Machine-learning estimates, not calculations

formula, functional, remark, work of separation [J m⁻²]
tetragonal Zr3Si(100)/tetragonal BST50(110) [perovskite (100)] stack, surrogate r2SCAN+rVV10, this method failed a lab check: work of separation, 2.93